Output of a DFT surrogate for possibly hypothetical materials (not first-principles results)

Compound  Space group  Case  Functional  Result
B4SeSO12  Amm2  -  ML-r2SCAN  vibrational free energy (298 K) 98 meV/atom
monoclinic SnIn<sub>2</sub>Mn<sub>2</sub>  C2/m  -  ML-r2SCAN  elastic constant (C12) 37 GPa
orthorhombic BiNi<sub>5</sub>Nb<sub>8</sub>As<sub>7</sub>  Amm2  -  ML-r2SCAN  mean field temperature 87 K
hexagonal BaHgCO<sub>3</sub>F<sub>2</sub>  P6<sub>3</sub>/m  at 300 kelvin  ML-r2SCAN  isochoric heat capacity 2.20 MJ/(m³ K)